Surrogate-model predictions

[ML-predicted HSE06] Al2O3 in C2/m, interstitial Si atoms in the -2 charge state, θ-phase: migration barrier = 0.92 eV
[surrogate HSE06] ZnSe in F-43m, Pd in interstitial configuration with charge 0, zinc-blende: migration energy = 0.4 eV
[surrogate r2SCAN] CdTe in F-43m, Y_Cd-V_Cd pair with charge -1, zinc-blende: migration enthalpy = 1.27 eV
[ML-estimated r2SCAN] rhombohedral LiTaO3, S(i) carrying total charge -2: migration enthalpy = 1.2 eV
[ML-estimated r2SCAN] ZrO2, interstitial Re atoms carrying total charge +1, monoclinic: migration barrier = 3.04 eV
[estimated r2SCAN] 4H-SiC, I_Si bound to a nearest-neighbour Si vacancy in the -1 charge state: migration energy = 4.76 eV
[ML-r2SCAN] Cu2O in Pn-3m, Al migration by the interstitial mechanism, cuprite, charge +3: migration barrier = 0.66 eV
[estimated HSE06] Ga2O3 in C2/m, vanadium migration by the interstitial mechanism, β-phase, charge +5: migration barrier = 1.11 eV
[ML-HSE06] GaAs, interstitial C atoms in the -2 charge state, zinc-blende: long-range migration barrier = 1.28 eV
[surrogate r2SCAN] CaF2 in Fm-3m, vacancy-mediated Cl diffusion, fluorite-type, on F's site, paired with a vacancy of F, charge +1: migration barrier = 1.53 eV
[ML-estimated DFT (r2SCAN)] Sc2O3 in Ia-3, vanadium migration by the interstitial mechanism, bixbyite, charge +5: migration barrier = 1.96 eV
[ML-predicted r2SCAN] BN in P63/mmc, interstitial Co atoms [+1], hexagonal: migration barrier = 0.18 eV